Estimated by a model fitted to DFT

cubic strontium oxide (100)/C54 RuAl2(101) junction / ML-predicted r2SCAN+rVV10 / work of separation 1 J/m²
cubic BaMoO3(100)/face-centered cubic aluminum(110) junction / ML-predicted r2SCAN+rVV10 / work of separation 1.9 J/m²
face-centered cubic aluminum(111)/anti-K2NiF4-type Ca4P2O(001) junction / ML-predicted r2SCAN+rVV10 (remark: this method failed a lab check: work of separation) / work of separation 1.1 J/m²
Fm-3m Pd(111) on R-3m GeSb2Te4(0001) / ML-predicted r2SCAN+rVV10 (remark: this method failed a lab check: work of separation) / work of separation 1.8 J/m²
Fm-3m Ni(100) on I4/mmm WSi2(110) / ML-predicted r2SCAN+rVV10 / work of separation 4.6 J/m²
orthorhombic V2B3(010)/cubic zinc diselenide (110) junction / ML-predicted r2SCAN+rVV10 (remark: this method failed a lab check: work of separation) / work of separation 3 J/m²
D03 triiron silicide (111)/cubic iron(110) junction / ML-predicted r2SCAN+rVV10 / work of separation 4.4 J/m²
L12 ThRh3(100)/cubic sodium bromide (100) junction / ML-predicted r2SCAN+rVV10 (remark: this method failed a lab check: work of separation) / work of separation 0.8 J/m²
P-3m1 Sc2C(10-10) on Fm-3m Co2FeAl(110) / ML-predicted r2SCAN+rVV10 / work of separation 2.4 J/m²
cubic Cu3Au(111)/hexagonal Ta4AlC3(0001) junction / ML-predicted r2SCAN+rVV10 / work of separation 4 J/m²
cubic yttrium monoselenide (100)/monoclinic Pt3Si(11-1) junction / ML-predicted r2SCAN+rVV10 / work of separation 2.6 J/m²
hexagonal Pm(0001)/6H silicon carbide (0001)B junction / ML-predicted r2SCAN+rVV10 (remark: this method failed a lab check: work of separation) / work of separation 4.2 J/m²
tetragonal Hf3Si2(100)/cubic BaNbO3(100) junction / ML-predicted r2SCAN+rVV10 / work of separation 2.4 J/m²
tetragonal copper indium sulfide (110)/cubic ScAuSn(110) junction / ML-predicted r2SCAN+rVV10 / work of separation 1.5 J/m²
rhombohedral arsenic(0001)/trigonal AgScSe2(10-10) junction / ML-predicted r2SCAN+rVV10 (remark: this method failed a lab check: work of separation) / work of separation 0.5 J/m²
ferroelectric orthorhombic hafnium oxide (110)/rhombohedral aluminum fluoride (10-14) junction / ML-predicted r2SCAN+rVV10 / work of separation 2.2 J/m²